Surrogate-model predictions

| compound | system | functional | pair binding energy (positive means attraction) for (Te$_{\mathrm{O}}$–V$_{\mathrm{Hf}}$) (q = +2) from Te$_{\mathrm{O}}$ (q = +2) + V$_{\mathrm{Hf}}$ (q = 0) [eV] |
|---|---|---|---|
| baddeleyite-type hafnium oxide | Te–vacancy complex (Te$_{\mathrm{O}}$–V$_{\mathrm{Hf}}$) | estimated HSE06 hybrid DFT | 7.66 |